{"compound": "Mo2O8Zr", "space_group": "C2/m", "system": "point defect As_{O}", "method": "ML-HSE06", "remark": "further charges may be stable", "transition level above valence band (0/-1) [eV]": 3.25}
{"compound": "AcCs3La2Se6", "space_group": "C2/m", "system": "point defect As_{Se}", "method": "ML-HSE06", "remark": "further charges may be stable", "transition level above valence band (0/-1) [eV]": 1.27}
{"compound": "Ag2PSe3", "space_group": "R3m", "system": "point defect I_{Se}", "method": "ML-HSE06", "remark": "further charges may be stable", "transition level above valence band (0/-1) [eV]": 0.82}
{"compound": "SiC", "space_group": "F-43m", "system": "Co on Si's site", "method": "ML-HSE06", "remark": "further charges may be stable", "transition level above valence band (0/-1) [eV]": 1.47}
{"compound": "zinc-blende AlN", "system": "point defect S_{N}", "method": "ML-r²SCAN with HSE06 band edges", "remark": "further charges may be stable", "transition level above valence band (0/-1) [eV]": 4.83}
{"compound": "monoclinic BLi3N2", "system": "point defect Be_{B}", "method": "ML-HSE06", "remark": "further charges may be stable", "transition level above valence band (0/-1) [eV]": 0.92}
{"compound": "SrSiO3", "space_group": "P-1", "system": "Zn on Sr's site", "method": "ML-DD-RSH-CAM", "remark": "further charges may be stable", "transition level above valence band (0/-1) [eV]": 6.74}
{"compound": "Na2Sr2(O2)3", "space_group": "I213", "system": "N on O's site", "method": "ML-r²SCAN with HSE06 band edges", "remark": "further charges may be stable", "transition level above valence band (0/-1) [eV]": 3.28}
{"compound": "AlNa5O4", "space_group": "Pbca", "system": "point defect O_{Al}", "method": "ML-DD-RSH-CAM", "remark": "further charges may be stable", "transition level above valence band (0/-1) [eV]": 4.15}
{"compound": "KAsF6", "space_group": "R-3m", "system": "Se on F's site", "method": "ML-HSE06", "remark": "further charges may be stable", "transition level above valence band (0/-1) [eV]": 5.81}
{"compound": "MgO6TeZr", "space_group": "P-31c", "system": "point defect N_{O}", "method": "ML-HSE06", "remark": "further charges may be stable", "transition level above valence band (0/-1) [eV]": 2.57}
{"compound": "Au2BaMg4O8", "space_group": "I4/mmm", "system": "point defect N_{O}", "method": "ML-r²SCAN with HSE06 band edges", "remark": "further charges may be stable", "transition level above valence band (0/-1) [eV]": 2.26}
{"compound": "orthorhombic AgGaS2", "system": "point defect Ga_{S}", "method": "ML-r²SCAN with HSE06 band edges", "remark": "further charges may be stable", "transition level above valence band (0/-1) [eV]": 1.83}
{"compound": "O6OsScSr2 double perovskite", "system": "point defect N_{O}", "method": "ML-HSE06", "remark": "further charges may be stable", "transition level above valence band (0/-1) [eV]": 1.00}
{"compound": "Al2Ba2O5", "space_group": "Fmmm", "system": "point defect Ba_{Al}", "method": "ML-r²SCAN with HSE06 band edges", "remark": "further charges may be stable", "transition level above valence band (0/-1) [eV]": 1.41}
{"compound": "F8Li2Zn3", "space_group": "C2/m", "system": "point defect O_{F}", "method": "ML-HSE06", "remark": "further charges may be stable", "transition level above valence band (0/-1) [eV]": 3.22}
{"compound": "C18H32CdN6O8", "space_group": "C2", "system": "Te on O's site", "method": "ML-r²SCAN+rVV10 with HSE06 band edges", "remark": "further charges may be stable", "transition level above valence band (0/-1) [eV]": 5.10}
{"compound": "AgAlSe4Sn", "space_group": "P-3", "system": "point defect V_{Ag}", "method": "ML-DD-RSH-CAM", "remark": "further charges may be stable", "transition level above valence band (0/-1) [eV]": 0.31}
{"compound": "Ru2Se3N6F22", "space_group": "P3m1", "system": "F vacancy", "method": "ML-r²SCAN+rVV10 with HSE06 band edges", "remark": "further charges may be stable", "transition level above valence band (0/-1) [eV]": 2.78}
{"compound": "AgAlCd2S4", "space_group": "I-42m", "system": "point defect Li_{Cd}", "method": "ML-r²SCAN with HSE06 band edges", "remark": "further charges may be stable", "transition level above valence band (0/-1) [eV]": 0.47}
{"compound": "As4GeIn2Mg", "space_group": "I-42m", "system": "point defect Li_{Mg}", "method": "ML-HSE06", "remark": "further charges may be stable", "transition level above valence band (0/-1) [eV]": 0.01}
{"compound": "MgAuScO3", "space_group": "P21/m", "system": "Mg vacancy", "method": "ML-HSE06", "remark": "further charges may be stable", "transition level above valence band (0/-1) [eV]": 0.17}
{"compound": "O5Ta2", "space_group": "P6/mmm", "system": "point defect Cl_{O}", "method": "ML-r²SCAN with HSE06 band edges", "remark": "further charges may be stable", "transition level above valence band (0/-1) [eV]": 4.03}
{"compound": "ordered W0.5Mo0.5S2", "space_group": "P-3m1", "system": "point defect Nb_{W}", "method": "ML-r²SCAN+rVV10 with HSE06 band edges", "remark": "further charges may be stable", "transition level above valence band (0/-1) [eV]": 0.09}
{"compound": "Ce2O2Te", "space_group": "I4/mmm", "system": "point defect Y_{Ce}", "method": "ML-HSE06", "remark": "further charges may be stable", "transition level above valence band (0/-1) [eV]": 1.29}
{"compound": "O5P2", "space_group": "Fdd2", "system": "point defect In_{O}", "method": "ML-r²SCAN with HSE06 band edges", "remark": "further charges may be stable", "transition level above valence band (0/-1) [eV]": 4.99}
{"compound": "SrIn2Ge2O8", "space_group": "P21/c", "system": "In vacancy", "method": "ML-r²SCAN with HSE06 band edges", "remark": "further charges may be stable", "transition level above valence band (0/-1) [eV]": 1.90}
{"compound": "InO", "space_group": "I4/mmm", "system": "point defect N_{O}", "method": "ML-r²SCAN with HSE06 band edges", "remark": "further charges may be stable", "transition level above valence band (0/-1) [eV]": 0.62}
{"compound": "SbScSe3", "space_group": "P21/m", "system": "point defect P_{Se}", "method": "ML-r²SCAN+rVV10 with HSE06 band edges", "remark": "further charges may be stable", "transition level above valence band (0/-1) [eV]": 0.01}
{"compound": "PdSe5SiZr", "space_group": "P-1", "system": "point defect F_{Se}", "method": "ML-r²SCAN+rVV10 with HSE06 band edges", "remark": "further charges may be stable", "transition level above valence band (0/-1) [eV]": 1.17}
{"compound": "MgAl6P4Te4", "space_group": "F-43m", "system": "Zr on Mg's site", "method": "ML-HSE06", "remark": "further charges may be stable", "transition level above valence band (0/-1) [eV]": 1.95}
{"compound": "BGa3O6", "space_group": "P-1", "system": "point defect N_{O}", "method": "ML-HSE06", "remark": "further charges may be stable", "transition level above valence band (0/-1) [eV]": 2.26}